We used a machine-learned model to estimate what the named method would give for every value below; these are not calculations or measurements. Some random noise has been added.

Our estimated HSE06 estimate of the E_bind (positive if bound) for neutral defects for a complex of a substitutional phosphorus impurity and a substitutional nitrogen impurity in Ge is about 1.11 eV.
With the estimated HSE06 functional, the Eb for neutral defects (energy cost of separating the pair) for interstitial Co next to interstitial Zn in zinc-blende SiGe (F-43m, an ordered alloy) works out to about 1.21 eV.
The pairing energy (neutral defects, positive = bound) that estimated HSE06 assigns to a Sc interstitial adjacent to a substitutional C atom in Si is 0.4 eV.
According to estimated HSE06, the Eb for neutral defects (> 0 is attractive) for a defect pair of substitutional gold on the germanium site and the zirconium interstitial in zincblende SiGe (F4̄3m, ordered alloy structure) equals 1.8 eV.
For vanadium at a substitutional site next to O in an interstitial position in germanium, estimated HSE06 gives the pairing energy for neutral defects (energy released on pairing) as 1.90 eV.
When the N–As complex (N_i–As_Ge) in zinc-blende SiGe (long-range-ordered alloy) is treated with estimated HSE06, the binding energy of the complex for neutral defects (energy cost of separating the pair) is 1.03 eV.
[estimated HSE06] The trap binding energy (last interstitial only, all species neutral, positive if trapped) for carbon at an interstitial site trapped by a vacancy decorated with two Se on adjacent substitutional sites in diamond-cubic Ge (Fd$\bar{3}$m) is 2.0 eV.
